{"compound": "bilayer TiOS", "method": "ML-r²SCAN+rVV10", "remark": "this method failed a lab check", "work of separation W_sep [J/m2]": 0.318}
{"compound": "2L-LaHBr2", "method": "ML-r²SCAN+rVV10", "remark": "this method failed a lab check", "work of separation W_sep [J/m2]": 0.212}
{"compound": "2L-Bi2AsS2", "method": "ML-r²SCAN+rVV10", "remark": "this method failed a lab check", "work of separation W_sep [J/m2]": 0.365}
{"compound": "bilayer TaNi2TeSe", "method": "ML-r²SCAN+rVV10", "remark": "this method failed a lab check", "work of separation W_sep [J/m2]": 0.366}